Estimates, from a fitted model

Columns: ML-estimated band gap [electron volts]; ML-estimated enthalpy of formation from the elements [eV/atom]; ML-estimated bulk modulus B [gigapascals]
monoclinic PdSi0.52Ge0.48Se3 (C2/m) | 1.60 -0.44 26.0
BiS0.87Se0.13I | 1.48 -0.40 23.8
Y0.796Sc0.199Eu0.005Bi0.15P0.85O4 | 5.03 -3.2 142
Mn2Se12Ti | 1.13 -0.47 23.9
I2O3 | 2.31 -0.36 29.0
trigonal NaTe2Y (P-3m1) | 2.31 -1.5 30.8
orthorhombic HgKLaSe3 (Cmcm) | 2.42 -1.4 28.8
Cs2SnBr0.81Cl5.19 | 4.14 -1.8 10.8
Co2Ga7Se26Y9 | 1.41 -1.4 53
ScSe2 | 0.85 -1.5 55
Sr1.95Ca0.05LuSbO6 | 4.15 -3.0 151
Li0.21Na0.79AsS2 | 2.23 -0.68 22.1
KEr2Ag3Se5 | 1.79 -1.2 50.0
MgO9Pb3Pt2 | 1.59 -1.2 124
Na3SmP0.5As1.5S8 | 2.41 -1.0 26.0
Li6Mg2Cd4Pb6Se21 | 1.36 -0.72 34.5
CsSn0.37Ge0.63Br3 | 2.13 -1.3 15.9
rhombohedral GaMgSbSe (R3m) | 1.55 -0.70 52
K2Cu(SeO3)2 | 2.77 -1.4 29.9
P0.02V0.98O2 | 0.60 -2.5 187
FeS6SbSn | 1.13 -0.39 38.7
Pr3(RuO5)2 | 0.64 -2.5 126
SbBrO | 2.99 -1.1 25.0
La2Ir2S6.2O0.8 | 1.18 -1.5 98